A Si monovacancy (VSi) in rhombohedral GaSiTe in R-3m was studied in ML-r2SCAN+rVV10 with HSE06 band edges (remark: further charges may be stable), where its trap level Et − Ev (0/−1) equals 0.11 eV. V2B3 on GaAs(110) was studied in ML-DFT (r2SCAN), where its interface energy per unit area equals 1.88 J m-2. Within ML-r2SCAN+rVV10, the AgGaSe2 (101) (I-42d)/BaHBr (101) (P4/nmm) interface (remark: this method failed a lab check) is found to have a work of interfacial separation of 0.62 J m-2. Within ML-r2SCAN+rVV10, monoclinic VTaSbTe6 in P2 (remark: without LO-TO splitting) is found to have an ω_max(Γ) of 236 cm-1. The (311) surface plane of cubic Rh2MoTi in Fm-3m was studied in ML-r2SCAN+rVV10, where its surface energy equals 2.44 J m-2. the single-layer MoS2/Ti2CCl2 interface was studied in ML-r2SCAN+rVV10 with HSE06 band edges (remark: this method failed a lab check), where its φBn equals 0.56 eV. trigonal ordered Zn1.5Mg0.5O3H3Cl in P-3m1 (at 300 K) was studied in ML-r2SCAN+rVV10, where its isotope-pure lattice thermal conductivity (LTC) equals 4.9 W m-1 K-1. trigonal Ti6CsO6N3 in P-31m was studied in ML-DFT (r2SCAN), where its plasma frequency equals 2.65 eV. Within ML-DFT (r2SCAN), amorphous Ta59Ti28Mg13 oxide (remark: a learned potential made the glass) is found to have a static relative permittivity εr of 20.5. monoclinic ordered Mg0.5Zn1.5SO4 in Cm was studied in ML-r2SCAN+U, where its shear modulus equals 22.4 GPa. monoclinic Sn2Ga4SrBa3S3O9 in P2 was studied in ML-hybrid DFT (HSE06), where its predicted energy band gap equals 3.30 eV. An interstitial Mn atom (Mn_i) in rhombohedral Pu3AcTl2O12 in R-3m was studied in ML-hybrid DFT (HSE06) (remark: further charges may be stable), where its trap level Et − Ev (+1/0) equals 2.13 eV.